| Crystal | Method | Remark | Predicted gap without tail states [eV] |
|---|---|---|---|
| amorphous As11Te50Se39 | ML-r2SCAN+D3 | a learned potential made the glass | 1.07 |